Predictions of a model fitted to DFT for real and hypothetical materials (not calculations)

With ML-DFT-r2SCAN, we obtain for Pd₂YGdSi₄ [No. 71] a lowest plasma frequency of 2.63 eV. Calculations on PdGd₂P₂ [No. 194] with ML-DFT-r2SCAN yield a lowest plasma frequency of 1.60 eV. Calculations on Ti₄CAs₂P [No. 164] with ML-DFT-r2SCAN yield a lowest plasma frequency of 2.53 eV. With ML-DFT-r2SCAN, we obtain for Au₁₀Mg₃Y₄ [No. 64] a lowest plasma frequency of 2.85 eV. Calculations on MgNi₂S₃ [No. 11] with ML-r2SCAN+rVV10 yield a lowest plasma frequency of 0.83 eV. Calculations on Ca2Rh4GaSn3 [P-4m2] with ML-DFT-r2SCAN yield a lowest plasma frequency of 3.23 eV. With ML-DFT-r2SCAN, we obtain for AlAu₄AgSc₂ [No. 166] a lowest plasma frequency of 5.10 eV. With ML-DFT-r2SCAN, we obtain for AgMg₅Si₆ [No. 71] a lowest plasma frequency of 4.74 eV. Calculations on Ga₃ZnMo₄ [No. 25] with ML-DFT-r2SCAN yield a lowest plasma frequency of 2.78 eV. With ML-DFT-r2SCAN, we obtain for UTa6Cu4B2C3 [P6/mmm] a lowest plasma frequency of 2.07 eV. Calculations on CuMgY₃Li₂Ge₅ [No. 14] with ML-DFT-r2SCAN yield a lowest plasma frequency of 1.73 eV. Calculations on PdIr₃Mg₂Sb₄ [No. 115] with ML-DFT-r2SCAN yield a lowest plasma frequency of 2.98 eV. With ML-DFT-r2SCAN, we obtain for Mn3Cr2Al [Cmmm] a lowest plasma frequency of 2.79 eV. With ML-DFT-r2SCAN, we obtain for Ti8MnPd3 [P4/mmm] a lowest plasma frequency of 2.25 eV. With ML-DFT-r2SCAN, we obtain for Sn₂Pt₃PdLa₂ [No. 156] a lowest plasma frequency of 3.45 eV. Calculations on Cu₅Cs₆Ga [No. 65] with ML-DFT-r2SCAN yield a lowest plasma frequency of 1.51 eV.